A fitted model's guesses for known or invented materials (not calculations):

crystal  symmetry  system  functional  remark  result
monoclinic CoPd3Te8  P2/m  -  ML-r2SCAN meta-GGA  -  resistivity at 300 K 33.5 μΩ cm
CuNi7Ir3Pd21  P-3m1  (01-16) surface  ML-r2SCAN meta-GGA  -  surface energy 1.71 J/m²
a-H27Zr73 (2.163 g/cm3)  -  -  ML-r2SCAN+rVV10  a learned potential made the glass  formation energy -0.18 eV/atom
(001)-oriented tetragonal ZrW4O12 surface  I4/mmm  -  ML-r2SCAN+rVV10  -  surface energy 1.09 J/m²
Sn3W/amorphous HfSiO4 stack  -  -  ML-r2SCAN meta-GGA  a learned potential made the glass; this method failed a lab check  effective work function 4.48 eV
a-SiO2/a-HfO2 (oxide layer: 75% Sn + 25% Tb)  -  -  ML-r2SCAN meta-GGA  a learned potential made the glass; this method failed a lab check; the HfO2 is largely crystalline  threshold shift -0.108 V
tetragonal MgB2C2  I4/mcm  -  ML-HSE06 hybrid DFT  -  estimated band gap 1.43 eV
orthorhombic Co2Rh  Pnma  -  ML-r2SCAN meta-GGA  -  resistivity at 300 K 8.9 μΩ cm
TiIr on 3C-SiC(110)  -  -  ML-r2SCAN with HSE06 band edges  this method failed a lab check  electron barrier 0.51 eV
NbSbO5  C2/c  (11-2) surface  ML-RPBE  -  adsorption energy of O by RPBE 2.74 eV
orthorhombic NiAuSn  Amm2  -  ML-r2SCAN meta-GGA  -  resistivity at 300 K 12.9 μΩ cm
hexagonal GdSc3O6  P6_3/m  -  ML-r2SCAN0  -  static permittivity 16.0
a-B0.51Ti0.24Hf0.15Al0.1O1.695  -  -  ML-r2SCAN+rVV10  a learned potential made the glass  density 3.86 g/cm³
monoclinic CaMgSi2O6  C2/c  aluminum incorporated on the silicon sublattice  ML-HSE06 hybrid DFT  further charges may be stable  transition level above valence band (+1/0) 0.46 eV
HgCdTe (12.5% Hg)/Hg0.5Cd0.5Se0.0625Te0.9375 interface grown on MgSe(001)  -  -  ML-HSE06 with spin–orbit coupling  this method failed a lab check  hole barrier from the first layer into the second -0.15 eV
(10-2)-oriented monoclinic C11H16O8 surface  P2_1  -  ML-r2SCAN meta-GGA  -  adsorption energy of H by r2SCAN 0.81 eV
orthorhombic Sr5Ca5Bi6  Amm2  -  ML-r2SCAN+rVV10, from the Fermi surface  -  mean plasma frequency 0.28 eV
Tb3NTe3  P21/c  neutral N vacancy, N-rich  ML-r2SCAN meta-GGA  -  defect formation energy 4.01 eV
tetragonal Cs5Ac5Ta6Nb4O35  P4  300 K  ML-r2SCAN meta-GGA  -  isotopically pure lattice thermal conductivity 1.82 W/(m K)
a-W0.74Pb0.12In0.08Al0.06O2.55  -  -  ML-r2SCAN+rVV10  a learned potential made the glass  density 5.83 g/cm³
a-Hf0.42Si0.36Sr0.22O1.78  -  -  ML-r2SCAN+rVV10  a learned potential made the glass  Young's modulus 87 GPa
a-As22Sb33Se45  -  -  ML-r2SCAN+rVV10  a learned potential made the glass  formation energy -0.08 eV/atom
(100)-oriented orthorhombic Fe3Rh2Al surface  Cmmm  -  ML-r2SCAN meta-GGA  -  work function 4.72 eV
rhombohedral Ca4MnZnSn2F16  R-3  -  ML-HSE06 hybrid DFT  -  estimated band gap 4.75 eV
BaNiO3  P63/mmc  F on O's site, in the growth that favours it most  ML-r2SCAN with HSE06 band edges  further charges may be stable  formation energy with Fermi level in mid gap 0.63 eV
As2TeO6  P321  O vacancy, in the growth that favours it most  ML-r2SCAN with HSE06 band edges  further charges may be stable  formation energy with Fermi level in mid gap 1.44 eV
1L-ZrS3 on a Mo (111) electrode  -  -  ML-r2SCAN+rVV10  -  unrelaxed work of separation 5.17 J/m²
Fm-3m Ag (111)/Pnma Ca2Ge (001) interface  -  -  ML-r2SCAN+rVV10  this method failed a lab check  work of separation 1.42 J/m²
β-Ga2O3 (100) contacted by Fe3Pt  -  -  ML-r2SCAN with HSE06 band edges  this method failed a lab check  electron barrier 0.59 eV
NdGaO3  Pnma  (001) surface, from the bulk band edges  ML-r2SCAN+U  4f levels left out  ionization potential 6.62 eV
β-Al0.5In0.5GaO3/β-In0.25Ga1.75O3 on β-Al0.75Ga1.25O3(−201)  -  -  an ML model of a dielectric-dependent hybrid with spin–orbit coupling  this method failed a lab check  hole barrier from the first layer into the second 0.29 eV
La2HfSnO7  P-1  -  ML-r2SCAN+rVV10  -  mean electron mass 0.59 electron masses